ML-r²SCAN with hybrid band edges gives amorphous Nb2Sn2O7 on GaN (remark: a learned potential made the glass; this method failed a lab check) a CBO (barrier for electrons) of 0.32 eV.
ML-r²SCAN with hybrid band edges predicts that the amorphous ScO0.6N0.6/3C-SiC interface (remark: a learned potential made the glass; this method failed a lab check) has a CBO (barrier for electrons) of 1.36 eV.
ML-r²SCAN with hybrid band edges gives the amorphous La0.9Lu0.1O0.91N0.39/GaN interface (remark: a learned potential made the glass; this method failed a lab check) a CBO (barrier for electrons) of 0.54 eV.
ML-r²SCAN with hybrid band edges gives the amorphous Hf0.6Ta0.4O1.6N0.4/SiGe3 interface (remark: a learned potential made the glass; this method failed a lab check) a CBO (barrier for electrons) of 1.32 eV.
ML-r²SCAN with hybrid band edges predicts that the amorphous P0.9Ca0.1O2.35/3C-SiC interface (remark: a learned potential made the glass; this method failed a lab check) has a CBO (barrier for electrons) of 3.96 eV.
ML-r²SCAN with hybrid band edges predicts that the amorphous Ti0.9Al0.1O1.19N0.51/Ge interface (remark: a learned potential made the glass; this method failed a lab check) has a CBO (barrier for electrons) of 0.79 eV.
ML-r²SCAN with hybrid band edges predicts that the amorphous Al0.7Pr0.3O1.5/4H-SiC interface (remark: a learned potential made the glass; this method failed a lab check; 4f levels left out) has a CBO (barrier for electrons) of 0.90 eV.
ML-r²SCAN with hybrid band edges predicts that the amorphous Sr0.7Ti0.3O1.3/GaN interface (remark: a learned potential made the glass; this method failed a lab check) has a CBO (barrier for electrons) of 1.73 eV.
ML-r²SCAN with hybrid band edges predicts that the amorphous ZnO/Ga2AsP interface (remark: a learned potential made the glass; this method failed a lab check) has a CBO (barrier for electrons) of -0.89 eV.
ML-r²SCAN with hybrid band edges gives the amorphous Si0.6In0.4O1.54N0.17/4H-SiC interface (remark: a learned potential made the glass; this method failed a lab check) a CBO (barrier for electrons) of -0.37 eV.
ML-r²SCAN with hybrid band edges predicts that the amorphous GaO1.29N0.14/3C-SiC interface (remark: a learned potential made the glass; this method failed a lab check) has a CBO (barrier for electrons) of -0.22 eV.
ML-r²SCAN with hybrid band edges predicts that the amorphous Ta0.6Zn0.4O1.63N0.18/InP interface (remark: a learned potential made the glass; this method failed a lab check) has a CBO (barrier for electrons) of 1.96 eV.
ML-r²SCAN with hybrid band edges predicts that the amorphous Si0.8Al0.2O0.76N0.76/4H-SiC interface (remark: a learned potential made the glass; this method failed a lab check) has a CBO (barrier for electrons) of 1.87 eV.
ML-r²SCAN with hybrid band edges predicts that amorphous Y0.8Ga0.2O1.5 on 4H-SiC (remark: a learned potential made the glass; this method failed a lab check) has a CBO (barrier for electrons) of -0.09 eV.
ML-r²SCAN with hybrid band edges gives the amorphous Si0.8Al0.2O0.76N0.76/monolayer MoS2 interface (remark: a learned potential made the glass; this method failed a lab check) a CBO (barrier for electrons) of 2.34 eV.
ML-r²SCAN with hybrid band edges gives the amorphous GexZr1−xO2 (x = 0.8)/GaN interface (remark: a learned potential made the glass; this method failed a lab check) a CBO (barrier for electrons) of 1.26 eV.